Within ML-r2SCAN+rVV10, amorphous Al24Se32Te44 (remark: a learned potential made the glass) is found to have an energy of formation from the elements of -0.35 eV atom⁻¹.

Within ML-r2SCAN+rVV10, non-crystalline 37.8MgO–35.7SiO₂–24.5SnO₂–2B₂O₃ (mol%) (remark: a learned potential made the glass) is found to have an energy of formation from the elements of -2.60 eV atom⁻¹.

Within ML-r2SCAN+rVV10, non-crystalline In₁₀Ge₉Se₈₁ (remark: a learned potential made the glass) is found to have an energy of formation from the elements of -0.14 eV atom⁻¹.

Within ML-r2SCAN+rVV10, amorphous Nb42Zr38La20 oxide (remark: a learned potential made the glass) is found to have an energy of formation from the elements of -3.36 eV atom⁻¹.

non-crystalline 41.9Ta₂O₅–38.7ZrO₂–19.4B₂O₃ (mol%) was studied in ML-r2SCAN+rVV10 (remark: a learned potential made the glass), where its energy of formation from the elements equals -3.04 eV atom⁻¹.

non-crystalline 62.6Ga₂O₃–37.4SiO₂ (mol%) was studied in ML-r2SCAN+rVV10 (remark: a learned potential made the glass), where its energy of formation from the elements equals -2.23 eV atom⁻¹.

Within ML-r2SCAN+rVV10, amorphous As32S48Se20 (remark: a learned potential made the glass) is found to have an energy of formation from the elements of -0.02 eV atom⁻¹.

Within ML-r2SCAN+rVV10, non-crystalline 71.3SiO₂–14.9Al₂O₃–13.8GeO₂ (mol%) (remark: a learned potential made the glass) is found to have an energy of formation from the elements of -2.84 eV atom⁻¹.